Surrogate-model predictions

When a Fe–Ga defect pair (Fe_i–Ga_i) in wurtzite gallium nitride (P63mc) is calculated with surrogate HSE06, the complex binding energy (neutral defects, energy released on pairing) is 0.96 eV.
When an In–Mn defect pair (In_Hf–Mn_Hf) in monoclinic hafnium oxide is calculated with ML-estimated HSE06, the complex binding energy ((In_Hf–Mn_Hf)^{2-} formed from In_Hf^{1-} + Mn_Hf^{1-}, energy released on pairing) is -0.06 eV.
We ran ML-estimated HSE06 on a Br–Fe defect pair (Br_Si–Fe_i) in zinc-blende SiGe (F-43m) (ordered alloy phase) and found that its complex binding energy ((Br_Si–Fe_i)^{0} formed from Br_Si^{0} + Fe_i^{0}, energy released on pairing) is 0.57 eV.
We ran ML-predicted HSE06 on a Cr–Li defect pair (Cr_i–Li_i) in molybdenite (molybdenum disulfide) (P63/mmc) (remark: shallow levels aren't counted) and found that its triple donor level (3+/2+) above E_v is 0.38 eV.
When a Zr–Ni defect pair (Zr_Ga–Ni_i) in beta-gallium oxide is calculated with ML-predicted HSE06, the complex binding energy (E_F at the CBM, energy released on pairing) is 0.07 eV.
When a Cl–H defect pair (Cl_i–H_i) in 4H-silicon carbide is calculated with ML-predicted HSE06 (remark: shallow levels aren't counted), the transition level (0/2-) above E_v is 3.09 eV.
We ran ML-predicted HSE06 on a Ca–F defect pair (Ca_Si–F_i) in α-quartz silica and found that its complex binding energy ((Ca_Si–F_i)^{1+} formed from Ca_Si^{1+} + F_i^{0}, energy released on pairing) is 2.17 eV.
When a vacancy of Zr next to interstitial Mn in HfZrO4 (Pc) (an ordered alloy) is calculated with ML-estimated HSE06 (remark: shallow levels aren't counted), the triple acceptor level (2-/3-) above E_v is 4.02 eV.
When Mg on Zr's site next to interstitial Co in monoclinic ZrO2 (P21/c) is calculated with ML-HSE06, the complex binding energy ((Mg_Zr–Co_i)^{1-} formed from Mg_Zr^{2-} + Co_i^{1+}, energy released on pairing) is 1.01 eV.
When a pair made of a substitutional As atom and an interstitial vanadium atom in diamond cubic silicon (Fd-3m) is calculated with ML-predicted HSE06, the complex binding energy ((As_Si–vanadium_i)^{2+} formed from As_Si^{1+} + vanadium_i^{1+}, energy released on pairing) is -0.27 eV.
When an Al–Ni defect pair (Al_Ge–Ni_Ge) in rutile germanium dioxide is calculated with surrogate HSE06, the complex binding energy ((Al_Ge–Ni_Ge)^{2-} formed from Al_Ge^{1-} + Ni_Ge^{1-}, energy released on pairing) is -0.27 eV.
We ran ML-estimated HSE06 on a Si–Cu defect pair (Si_Al–Cu_i) in alpha-alumina and found that its complex binding energy (neutral defects, energy released on pairing) is 3.42 eV.
We ran ML-estimated HSE06 on a P–Y defect pair (P_N–Y_Al) in wurtzite aluminum nitride (P63mc) (remark: shallow levels aren't counted) and found that its transition level (5+/4+) above E_v is 0.01 eV.
We ran ML-HSE06 on a C–Ni defect pair (C_i–Ni_i) in cubic diamond (carbon) and found that its complex binding energy ((C_i–Ni_i)^{2-} formed from C_i^{1-} + Ni_i^{1-}, energy released on pairing) is 2.98 eV.
We ran ML-predicted HSE06 on a W–vacancy defect pair (W_Si–Va_O) in sinoite (disilicon dinitride oxide) and found that its complex binding energy ((W_Si–Va_O)^{1+} formed from W_Si^{1+} + Va_O^{0}, energy released on pairing) is 1.61 eV.
We ran surrogate HSE06 on a Mo–vacancy defect pair (Mo_Zn–Va_Zn) in B4 zinc oxide and found that its complex binding energy (E_F at the VBM, energy released on pairing) is 1.06 eV.
When a Zn–O defect pair (Zn_Al–O_i) in zinc-blende aluminum arsenide is calculated with ML-estimated HSE06, the complex binding energy (E_F at the CBM, energy released on pairing) is 0.01 eV.
When Va_In-mediated Mo_In diffusion in zinc-blende indium phosphide (neutral) is calculated with surrogate r2SCAN, the migration barrier is 2.02 eV.
When a Nb–Ta defect pair (Nb_In–Ta_In) in cubic indium oxide is calculated with ML-estimated HSE06, the complex binding energy (neutral defects, energy released on pairing) is -1.14 eV.